* Ba₃CdRhO₆ [R3̄c], neutral Va_Ba defect, Ba-rich: ML-r²SCAN formation energy E_f 6.78 eV
* In2GaCu3P6S18 [Cc]: ML-r²SCAN+rVV10 predicted energy band gap 1.72 eV
* SrZnAs₂O₇ [P2₁/c]: ML-HSE predicted energy band gap 5.05 eV
* RbS [R3m], Va_S defect: ML-r²SCAN+rVV10 with HSE06 band edges (remark: further charges may be stable) ε(-/0) − Ev 2.60 eV